Approximate values from a learned model for possibly hypothetical materials.

formula, space group, case, method, remark, result
C8H11N5O4, "P-1, triclinic", -, ML-HSE06 hybrid DFT, -, estimated VBM–CBM gap 3.9 eV
amorphous SiO2/HfO2 with an oxide layer of 75% Sm and 25% Sr, -, -, ML-r2SCAN meta-GGA, a learned potential made the glass; this method failed a lab check; the HfO2 is largely crystalline, threshold voltage shift ΔVth -0.71 V
ordered Sr0.5Ca0.5TiO3, "Cmcm, orthorhombic", -, ML-r2SCAN meta-GGA, -, high-frequency dielectric constant ε∞ (r2SCAN) 5.6
α-Ti3AlC2(0001)/tetragonal AuI(001), -, -, ML-r2SCAN+rVV10 with HSE06 band edges, this method failed a lab check, electron injection barrier 1.7 eV
TlSbO2, "Pbcm, orthorhombic", "(111) surface plane, from the bulk band edges", ML-HSE06 hybrid DFT, -, IP 5.3 eV
Mg(0001) on TaN(10−10) (tungsten carbide structure), -, -, ML-r2SCAN+rVV10, this method failed a lab check, work of separation W_sep 1.8 J/m2
amorphous Si93Zr7 oxynitride with 40% N, -, -, ML-r2SCAN with HSE06's shift, a learned potential made the glass; this method failed a lab check, estimated Tauc gap 4.1 eV
ordered Mg0.5Hg0.5SiP2, "I-4, tetragonal", "boron substitutional on silicon, in the growth regime where the defect forms most readily", ML-r2SCAN with HSE06 band edges, further charges may be stable, E_form (EF at midgap) 1.5 eV
AgCu2TaS4, "I-42m, tetragonal", "neutral vacancy on the tantalum sublattice, tantalum chemical potential at its upper limit", ML-r2SCAN meta-GGA, -, energy of formation 5.8 eV
YScO3/LaAlxY1−xO3 (x = 0.25) heterojunction grown on SrSnO3(001), -, -, an ML model of a dielectric-dependent hybrid + spin-orbit coupling, this method failed a lab check, band offset VBM(YScO3) − VBM(LaAl0.25Y0.75O3) 0.1 eV
C17H14FeO3, "P-1, triclinic", for T = 300 K, ML-r2SCAN+rVV10, -, κ_lat without phonon-isotope scattering 1.8 W/(m K)
amorphous Si87Ti8B5 oxide, -, -, ML-r2SCAN with HSE06's shift, a learned potential made the glass; this method failed a lab check, estimated Tauc gap 5.3 eV
GaFeNi2TeO9, "C2, monoclinic", -, ML-r2SCAN+U and HSE06, -, electronic dielectric constant 5.7
MgCo2IrC, "P4/mmm, tetragonal", -, ML-r2SCAN meta-GGA, -, room-temperature resistivity 26 uOhm cm
diamond(001) contacted by SrSi, -, -, ML-r2SCAN with HSE06 band edges, this method failed a lab check, electron injection barrier 4.1 eV
amorphous 33.7SiO2-31.5TiO2-12.4Al2O3-22.5SrO (mol%), -, -, ML-r2SCAN+rVV10, a learned potential made the glass, mass density 3.3 g/cm³
PdIr2Cu, "Fm-3m, cubic", (221) surface plane, ML-r2SCAN meta-GGA, -, work function 5.1 eV
Zr5Ge3C, "P6_3/mcm, hexagonal", -, ML-r2SCAN meta-GGA, -, estimated VBM–CBM gap 0.0 eV
Nb4Ru5Sn4, "P-43m, cubic", (211) surface plane, ML-r2SCAN meta-GGA, -, E_surf 2.0 J/m2
Si32F22Cd2Cu6O14, P-1, -, ML-r2SCAN+rVV10, -, formation energy from the elements -2.0 eV atom⁻¹
Cd2CrNbO6, P21/c, "(10-1) surface, from the bulk band edges", ML-HSE06 hybrid DFT, -, IP 6.7 eV
Pt11Te13, "P3m1, trigonal", -, ML-r2SCAN+rVV10, -, B0 60 GPa
Li3Er9Al4In8, Pmmm, -, ML-r2SCAN+rVV10, -, G-modulus 46 GPa
AlLu gate electrode on a-HfO2, -, -, ML-r2SCAN meta-GGA, a learned potential made the glass; this method failed a lab check, eWF 3.3 eV
amorphous Si81Co19 oxynitride with 62% N, -, -, ML-r2SCAN with HSE06's shift, a learned potential made the glass; this method failed a lab check, estimated Tauc gap 3.9 eV
BaGa4O7, "Pmn2_1, orthorhombic", -, ML-HSEsol, -, static dielectric constant 12
Nb2Po2S, "P2_1/m, monoclinic", -, ML-r2SCAN+D4, -, B0 49 GPa
InAlAs2(110) contacted by Rh2Si, -, -, ML-r2SCAN meta-GGA, -, interfacial energy 0.9 J/m2
amorphous Co51Nb31Si14W4 oxide, -, -, ML-r2SCAN meta-GGA, a learned potential made the glass, static dielectric constant ε0 14
LaRh2 on CdS(0001), -, -, ML-r2SCAN with HSE06 band edges, this method failed a lab check, electron injection barrier -0.4 eV
Ca6O, P-31c, (10-10) surface, ML-r2SCAN meta-GGA, -, work function 2.8 eV
Ca6Ti2CN8, "P4/ncc, tetragonal", -, ML-r2SCAN meta-GGA, without LO-TO splitting, maximum zone-center phonon frequency (no LO-TO splitting) 1892 cm^-1